Surrogate-model predictions

{"compound": "alpha-quartz silica", "system": "iron–sodium complex (Fe_Si–Na_i)", "method": "ML-predicted HSE06", "remark": "shallow levels aren't counted", "transition level ε(0/+) measured from the VBM [eV]": 1.16}
{"compound": "hexagonal gallium nitride", "system": "arsenic–chlorine complex (As_Ga–Cl_N)", "method": "surrogate HSE06", "remark": "shallow levels aren't counted", "transition level ε(0/2+) measured from the VBM [eV]": 2.91}
{"compound": "o-hafnium oxide", "space_group": "Pca21", "system": "tungsten–vacancy complex (W_Hf–V_O)", "method": "ML-predicted HSE06", "remark": "shallow levels aren't counted", "transition level ε(3+/4+) measured from the VBM [eV]": 2.64}
{"compound": "4H-silicon carbide", "space_group": "P63mc", "system": "beryllium–oxygen complex (Be_Si–O_Si)", "method": "ML-estimated HSE06", "remark": "shallow levels aren't counted", "transition level ε(-/0) measured from the VBM [eV]": 1.58}
{"compound": "alpha-Al2O3", "space_group": "R-3c", "system": "Ca on Al's site next to Nb on Al's site", "method": "ML-predicted HSE06", "remark": "shallow levels aren't counted", "transition level ε(2-/-) measured from the VBM [eV]": 7.47}
{"compound": "alpha-beryllium oxide", "system": "strontium–iron complex (Sr_Be–Fe_i)", "method": "ML-estimated HSE06", "remark": "shallow levels aren't counted", "transition level ε(0/+) measured from the VBM [eV]": 5.57}
{"compound": "c-indium oxide", "system": "gallium–nickel complex (Ga_O–Ni_i)", "method": "ML-estimated HSE06", "remark": "shallow levels aren't counted", "transition level ε(+/3+) measured from the VBM [eV]": 1.35}
{"compound": "diamond cubic silicon", "system": "manganese–silicon complex (Mn_Si–Si_i)", "method": "ML-predicted HSE06", "remark": "shallow levels aren't counted", "transition level ε(-/+) measured from the VBM [eV]": 0.93}
{"compound": "2H-molybdenum disulfide", "space_group": "P63/mmc", "system": "carbon–hafnium complex (C_Mo–Hf_Mo)", "method": "ML-estimated HSE06", "remark": "shallow levels aren't counted", "transition level ε(2-/-) measured from the VBM [eV]": 0.66}
{"compound": "m-zirconia", "system": "phosphorus–silicon complex (P_Zr–Si_O)", "method": "ML-predicted HSE06", "remark": "shallow levels aren't counted", "transition level ε(3+/5+) measured from the VBM [eV]": 2.48}
{"compound": "tetragonal rutile tin dioxide", "system": "aluminum–calcium complex (Al_Sn–Ca_Sn)", "method": "ML-HSE06", "remark": "shallow levels aren't counted", "transition level ε(-/0) measured from the VBM [eV]": 1.03}
{"compound": "rhombohedral LaAlO3", "space_group": "R-3c", "system": "Ge on La's site next to La on Al's site", "method": "ML-predicted HSE06", "remark": "shallow levels aren't counted", "transition level ε(-/+) measured from the VBM [eV]": 3.56}
{"compound": "wurtzite aluminum nitride", "space_group": "P63mc", "system": "iron–vacancy complex (Fe_Al–V_N)", "method": "surrogate HSE06", "remark": "shallow levels aren't counted", "transition level ε(2+/3+) measured from the VBM [eV]": 0.39}
{"compound": "InGaZnO4", "space_group": "P2/m", "system": "As on In's site next to As on O's site, an ordered alloy", "method": "ML-estimated HSE06", "remark": "shallow levels aren't counted", "transition level ε(-/+) measured from the VBM [eV]": 2.89}
{"compound": "zincblende gallium arsenide", "system": "copper–iron complex (Cu_Ga–Fe_i)", "method": "ML-HSE06", "remark": "shallow levels aren't counted", "transition level ε(-/0) measured from the VBM [eV]": 0.36}
{"compound": "zincblende boron nitride", "system": "lithium–hydrogen complex (Li_B–H_i)", "method": "ML-HSE06", "remark": "shallow levels aren't counted", "transition level ε(0/+) measured from the VBM [eV]": 0.2}